compound  space group  functional  R(450 nm) [%]
SrAuB  P2/c  ML-r²SCAN  41.5